Machine-learning estimates, not calculations

| compound | functional | remark | ideal work of separation [J/m²] |
|---|---|---|---|
| cubic Ge(110) on a tetragonal HfGeO$_{4}$(001) substrate | surrogate r2SCAN+rVV10 | - | 0.5 |
| cubic TaC(100) on a cubic Nb$_{3}$Al$_{2}$C(100) substrate | surrogate r2SCAN+rVV10 | - | 3.2 |
| rhombohedral ZrCl$_{2}$(0001) on an orthorhombic PdF$_{4}$(110) substrate | surrogate r2SCAN+rVV10 | - | 0.8 |
| La(001) on PdCoO$_{2}$(01$\bar{1}$2) (delafossite structure) | surrogate r2SCAN+rVV10 | this method has passed no lab check, and failed one on pairs that react | 3.1 |
| cubic Cs(110) on a rhombohedral Sr$_{2}$NI(0001) substrate | surrogate r2SCAN+rVV10 | this method failed a lab check: work of separation | 0.4 |
| tetragonal MnPt(101) on an orthorhombic OsAs$_{2}$(010) substrate | surrogate r2SCAN+rVV10 | this method failed a lab check: work of separation | 2.4 |
| cubic Cu(100) on a cubic TiRu(100) substrate | surrogate r2SCAN+rVV10 | - | 3.5 |
| orthorhombic Zr$_{3}$AlN(001) on a cubic CdS(110) substrate | surrogate r2SCAN+rVV10 | this method failed a lab check: work of separation | 2 |